Q: What does ML-HSE06 on a learned potential's paths give for Cs migration by the vacancy mechanism in LaCsO2 [R-3m] (charge: 1, path: the easiest)?
A: The migration barrier is 0.39 eV.

Task: estimate the ML-HSE06 on a learned potential's paths result for O migration by the vacancy mechanism in RaCuP2O7 [P-1] (charge: -2, path: the easiest).
Answer: migration barrier 0.68 eV